Formula & Space group & Case & Functional & Remark & Result \\
\hline
Sr$_4$As$_2$O & I4/mmm, tetragonal & - & ML-DFT-r2SCAN & - & high-frequency dielectric constant ε$_∞$ (r2SCAN) 6.7 \\
amorphous P$_2$O$_5$-La$_2$O$_3$ (molar ratio 75:25) & - & - & ML-r²SCAN+rVV10 & a learned potential made the glass & E-modulus 53 GPa \\
two-layer NbNi$_2$S$_3$ slab & - & - & ML-r²SCAN+rVV10 & this method failed a lab check & interfacial work of separation 0.36 J/m² \\
CaFeBr$_2$Cl$_2$O$_4$ & C2/m, monoclinic & - & ML-DFT-r2SCAN & - & high-frequency dielectric constant ε$_∞$ 4.5 \\
Ca$_3$Cr$_4$P$_4$ & I-43m, cubic & - & ML-DFT-r2SCAN & - & heat of formation -0.8 eV atom⁻¹ \\
Fe$_{53}$P$_{26}$Zr$_{17}$Si$_4$ glass & - & - & ML-DFT-r2SCAN & a learned potential made the glass; the modulus is about 15% above a fully relaxed glass's & E-modulus 144 GPa \\
two-layer B$_2$P$_2$O$_9$ slab & - & - & ML-r²SCAN+rVV10 & this method failed a lab check & interfacial work of separation 0.25 J/m² \\
amorphous Al$_2$O$_3$-La$_2$O$_3$-HfO$_2$ (molar ratio 27.5:25.2:47.3) & - & - & ML-r²SCAN+rVV10 & a learned potential made the glass & E-modulus 112 GPa \\
LaZr$_3$Ti$_6$CN$_4$ & I4/mmm, tetragonal & - & ML-r²SCAN+rVV10 & - & heat of formation -1.3 eV atom⁻¹ \\
Mg2SbN3 & Cmc21 & Cr on Mg's site & ML-r²SCAN with HSE06 band edges & further charges may be stable & (0/1+) donor level above the valence band 2.5 eV \\
Fr$_2$RbFeF$_6$ & Fm-3m, cubic & - & ML-r²SCAN+U and HSE06 & - & static dielectric constant ε$_0$ 8 \\
PbNb2O6 & Pbcn & - & ML-DFT-HSE06 & - & predicted energy gap 4.1 eV \\
Hf$_6$AgIn & Pm-3, cubic & neutral vacant In site ($\mathrm{Va_{In}}$), In-rich chemical potentials & ML-r²SCAN+rVV10 & - & energy of formation 4.0 eV \\
Fe$_2$CoAl & F-43m, cubic & - & ML-DFT-r2SCAN & - & ω$_p$ 6.2 eV \\
disodium cyanamide (Na$_2$CN$_2$) & C2/m, monoclinic & - & ML-DFT-HSE06 & - & predicted energy gap 4.5 eV \\
KMn2Cu4Se5 & I4/mmm & - & ML-DFT-r2SCAN & - & predicted energy gap 0.1 eV \\